BaGa₆ (Cmcm, #63); ML-DFT (r2SCAN); bulk modulus 56 GPa